Crystal & Space group & Case & Theory & Remark & Result \\
\hline
ILa6N3S4 & No. 62 & - & ML-r²SCAN & - & CBM effective mass 1.41 mₑ \\
HoLaO4Rb2 & No. 10 & - & ML-r²SCAN & - & hole effective mass mh* 2.02 mₑ \\
F-43m GaAs(110) on Fd-3m La2Hf2O7(110) & - & - & ML-r²SCAN+rVV10 & this method failed a lab check & interface separation energy 0.73 J/m^2 \\
amorphous La0.12Sb0.28S0.6 & - & - & ML-r²SCAN+rVV10 & a learned potential made the glass & mass density ρm 4.33 g cm⁻³ \\
Ca2PSb3Si2 (101) surface & No. 5 & - & ML-r²SCAN & - & VBM depth below vacuum 4.54 eV \\
InRh3S3Te2 (112) surface & No. 19 & from the bulk band edges & ML-r²SCAN & - & VBM depth below vacuum 5.08 eV \\
EuGd3S4 (0001) surface & No. 166 & - & ML-r²SCAN & - & workfunction 2.99 eV \\
In5Ni3RhSb & No. 123 & - & ML-r²SCAN & - & plasma frequency ωp 5.09 eV \\
O16RaW4Y2 & No. 15 & - & ML-r²SCAN & - & shear modulus 42.7 GPa \\
F12Na3OS2Ta3 & No. 9 & - & ML-r²SCANh & - & static dielectric constant 6.9 \\
amorphous Si0.4P0.14Se0.46 & - & - & ML-r²SCAN+rVV10 & a learned potential made the glass & mass density ρm 3.18 g cm⁻³ \\
CoIrNb8Pt3 & No. 164 & - & ML-r²SCAN+rVV10 & - & predicted Eg 0.00 eV \\
Ag2In2Se3S & C2 & - & ML-HSE & - & predicted Eg 1.14 eV \\
rhombohedral NaLuS2(10-14) with a cubic K(100) overlayer & - & - & ML-r²SCAN+rVV10 & this method failed a lab check & interface separation energy 0.29 J/m^2 \\
Cr2Ir3Rh3 & No. 47 & - & ML-r²SCAN & - & room-temperature resistivity 11.8 μΩ cm \\
cubic PbS(111)/monoclinic Ag2SiS3(001) heterojunction & - & - & ML-r²SCAN+rVV10 with HSE06 band edges & - & valence band offset Ev(PbS) − Ev(Ag2SiS3) 1.40 eV \\
ReSi/O-terminated diamond(100) Schottky junction & - & - & ML-r²SCAN with HSE06 band edges & this method failed a lab check & n-type Schottky barrier height 3.09 eV \\
amorphous Te0.73Ge0.27O2 & - & - & ML-r²SCAN+rVV10 & a learned potential made the glass & Young's modulus (Y) 48.9 GPa \\
amorphous Al29Te53Se18 & - & - & an ML model of a learned potential & - & ρ_mass 4.66 g cm⁻³ \\
Al0.5625Ga0.4375As0.125P0.875/In0.0625Ga0.9375As0.3125P0.6875 heterojunction, coherently strained to (110)-oriented GaP & - & - & ML-HSE06 + spin-orbit coupling & this method failed a lab check & valence band offset Ev(Al0.5625Ga0.4375As0.125P0.875) − Ev(In0.0625Ga0.9375As0.3125P0.6875) -0.53 eV \\
Sc(0001)/La2O3(0001) & - & - & ML-r²SCAN+rVV10 with HSE06 band edges & - & n-type Schottky barrier height 0.76 eV \\
Ca2FeO7Si2 & No. 113 & - & ML-r²SCAN+U & - & K0 99 GPa \\
Ga3Cu2BSe2S4 & P4 & Ga on Cu's site & ML-r²SCAN with HSE06 band edges & further charges may be stable & transition level ε(+/0) measured from the VBM 1.23 eV \\
Ag2GaInS4 & No. 82 & - & ML-r²SCAN & - & predicted Eg 1.15 eV \\